Machine-learning estimates for possibly hypothetical materials.

Sr₃La₂O(110) surface (Cmcm) / ML-r2SCAN / work function: 2.60 eV
a-Se-Sb-Te (36 at.% Sb and 20 at.% Te, balance Se) / ML-r²SCAN+rVV10 (remark: a learned potential made the glass) / formation energy: -0.12 eV/atom
In₂TeO₆(101) surface (P4₂/mnm), from the bulk band edges / ML-HSE06 / ionization potential: 8.12 eV
Mg₃Pt₃Al₂B(10-10) surface (P-62m) / ML-r2SCAN / surface energy: 1.27 J/m²
monolayer PtS2 on VTe2 / ML-r²SCAN+rVV10 / unrelaxed work of separation: 0.29 J/m²
ScRhAu2 (P4/mmm) / ML-r2SCAN / plasma frequency: 2.87 eV
Ir₈Ge₇Pt (Pm) / ML-r2SCAN / estimated band gap: 0.00 eV
Ba₂BiSbO₆ (10-14) contacted by Gd₂BiO₂ (101) / ML-r²SCAN+rVV10 with HSE06 band edges (remark: this method failed a lab check; 4f levels left out) / electron barrier: 0.70 eV
Cs₂MnCl₅ (P4/mmm) / ML-r²SCAN+U / bulk modulus: 13.5 GPa
Lu3MgZrN5 (Cm), temperature: 300 / ML-r2SCAN / mean lattice thermal conductivity with one isotope of each element at 300 K by the Boltzmann equation in r2SCAN: 10.9 W/(m K)
amorphous Al68Mg19Nb13 oxide / ML-r²SCAN+rVV10 (remark: a learned potential made the glass) / density: 3.47 g/cm³
AlZrNbO6 (Pnma) / ML-r2SCAN / energy of formation: -3.26 eV per atom